# Machine-learning estimates for real and hypothetical materials (not simulated directly)

At the ML-HSE level, Rb6I3BrCl2 (#12) shows an estimated band gap of 4.98 eV. At the ML-r²SCAN level, Mg3Rh2Cu (#123) shows an estimated band gap of 0.00 eV.